Estimated by a model fitted to DFT

formula; space group; case; functional; remark; +4/+2 thermodynamic level (from VBM) [eV]
monoclinic HfO2; P21/c; Te on O's site next to a vacancy of O; surrogate HSE06; shallow levels aren't counted; 1.52